NpTl2Br6 (P3m1) by ML-r2SCAN+rVV10 -> estimated least direct gap with spin-orbit coupling 1.40 eV
Al3La4 (I-43d) by ML-r2SCAN -> reflectance (550 nm) 60.1 %
C16H32N8Sb4PtS4 (P-1) by ML-r2SCAN+rVV10 shifted to the HSE06 gap -> estimated onset above band gap 0.094 eV
Cu2La (Imma) by ML-r2SCAN -> unscreened plasma energy of free electrons 4.05 eV